# Machine-learning estimates (not calculations)

* Y3ScAs4 (space group Cmmm), neutral Y vacancy, Y-rich: ML-r2SCANh E$_f$ 6.77 eV
* Sr$_4$V$_2$O$_9$ (space group P2$_1$, no. 4), neutral vacant oxygen site, in the oxygen-rich limit: ML-r2SCAN E$_f$ 4.12 eV
* Y$_4$PtCu$_3$ (space group P$\bar{4}$3m, no. 215), neutral vacant copper site, in the copper-rich limit: ML-r2SCAN E$_f$ 0.51 eV
* NaYTmAlCr (space group Pmmn, no. 59), neutral vacant aluminum site, in the aluminum-rich limit: ML-r2SCAN E$_f$ 2.02 eV